Machine-learning estimates, not calculations

crystal  theory  remark  result
Ti4O5(001)/hexagonal Co(0001) junction  ML-estimated r2SCAN+rVV10  -  ideal work of separation (W_sep) 3.16 J/m^2
Sr(0001)/WSe2(0001) junction  ML-estimated r2SCAN+rVV10  this method failed a lab check: work of separation  ideal work of separation (W_sep) 0.9 J/m^2
YH2(110)/NaMgF3(010) junction  ML-estimated r2SCAN+rVV10  this method failed a lab check: work of separation  ideal work of separation (W_sep) 1.01 J/m^2
YGe(010)/trigonal SiO2(10-10) junction  ML-estimated r2SCAN+rVV10  this method failed a lab check: work of separation  ideal work of separation (W_sep) 2.74 J/m^2
BiTi8O7(010)/HoRh(110) junction  ML-estimated r2SCAN+rVV10  -  ideal work of separation (W_sep) 2.15 J/m^2
Zr(0001)/Rb2Te(111) junction  ML-estimated r2SCAN+rVV10  this method failed a lab check: work of separation  ideal work of separation (W_sep) 0.66 J/m^2
B-terminated aluminium diboride-type ZrB2(0001)/Pt(001) interface  ML-estimated r2SCAN+rVV10  this method has passed no lab check, and failed one on pairs that react  separation work 5.03 J/m^2
RbTmO2(0001)/InGaO3(0001) junction  ML-estimated r2SCAN+rVV10  -  ideal work of separation (W_sep) 1.14 J/m^2